crystal	symmetry	theory	elastic constant (C44) [GPa]
cubic Cs4Na2Gd2H3F9	Pm-3m, cubic	ML-r2SCAN meta-GGA	19.1